HgCdS (Hg content 43.75%)/InGaSb (In content 31.25%) heterojunction, strained to InP (001)
functional: ML-HSE06 + spin-orbit coupling
remark: this method failed a lab check
CBM of In₀.₃₁₂₅Ga₀.₆₈₇₅Sb relative to Hg₀.₄₃₇₅Cd₀.₅₆₂₅S: 0.9 eV

Mg₃MoSi₂Sn₃ [P6̄2m, #189]
functional: ML-r2SCAN
heat of formation: 0.1 eV atom⁻¹